Estimated by a model fitted to DFT

{"formula": "DyH2(111) [Fm-3m] deposited on HfSe2(0001) [P-3m1]", "xc": "surrogate r2SCAN+rVV10", "remark": "this method failed a lab check: work of separation", "interfacial work of separation [J/m^2]": 1.21}
{"formula": "TiB(001) [Pnma] deposited on BaSnO3(100) [Pm-3m]", "xc": "surrogate r2SCAN+rVV10", "remark": "this method failed a lab check: work of separation", "interfacial work of separation [J/m^2]": 3.32}
{"formula": "PbSe(100) [Fm-3m] deposited on K2SnCl6(100) [Fm-3m]", "xc": "surrogate r2SCAN+rVV10", "interfacial work of separation [J/m^2]": 0.19}
{"formula": "Fm-3m DyH2(111) on P42/mnm CoGa3(001)", "xc": "surrogate r2SCAN+rVV10", "interfacial work of separation [J/m^2]": 2.04}
{"formula": "Zr3AlN(001) [Cmcm] deposited on CoB(001) [Pnma]", "xc": "surrogate r2SCAN+rVV10", "interfacial work of separation [J/m^2]": 3.93}
{"formula": "HfSi(001) [Pnma] deposited on Sc2Si2O7(110) [C2/m]", "xc": "surrogate r2SCAN+rVV10", "remark": "this method failed a lab check: work of separation", "interfacial work of separation [J/m^2]": 1.17}
{"formula": "ErMg(111) [Pm-3m] deposited on FePd(001) [P4/mmm]", "xc": "surrogate r2SCAN+rVV10", "interfacial work of separation [J/m^2]": 3.37}
{"formula": "I4/mmm VNi3(112) on Fm-3m Na2Se(111)", "xc": "surrogate r2SCAN+rVV10", "remark": "this method failed a lab check: work of separation", "interfacial work of separation [J/m^2]": 0.87}
{"formula": "NaInS2(10-14) [R-3m] deposited on Mg2Ge(111) [Fm-3m]", "xc": "surrogate r2SCAN+rVV10", "interfacial work of separation [J/m^2]": 0.83}
{"formula": "ScAs(100) [Fm-3m] deposited on Ta(100) [Im-3m]", "xc": "surrogate r2SCAN+rVV10", "interfacial work of separation [J/m^2]": 2.67}
{"formula": "TaS3(10-2) [P2_1/m] deposited on NbN(10-12) [P-6m2]", "xc": "surrogate r2SCAN+rVV10", "interfacial work of separation [J/m^2]": 2.31}
{"formula": "Nb4O5(201) [P4_2/nmc] deposited on Nd2O2Se(0001) [P-3m1]", "xc": "surrogate r2SCAN+rVV10", "remark": "this method failed a lab check: work of separation", "interfacial work of separation [J/m^2]": 1.82}
{"formula": "PtSn(10-10) [P6_3/mmc] deposited on MnTe(0001) [P6_3/mmc]", "xc": "surrogate r2SCAN+rVV10", "remark": "this method failed a lab check: work of separation", "interfacial work of separation [J/m^2]": 0.92}
{"formula": "I4/mmm TiAl3(001) on Pm-3m KTaO3(110)", "xc": "surrogate r2SCAN+rVV10", "remark": "this method failed a lab check: work of separation", "interfacial work of separation [J/m^2]": 1.72}
{"formula": "CoAl(110) [Pm-3m] deposited on MoTe2(001) [P2_1/m]", "xc": "surrogate r2SCAN+rVV10", "interfacial work of separation [J/m^2]": 1.12}
{"formula": "VTc(110) [Pm-3m] deposited on Ni3B(010) [Pnma]", "xc": "surrogate r2SCAN+rVV10", "interfacial work of separation [J/m^2]": 5.17}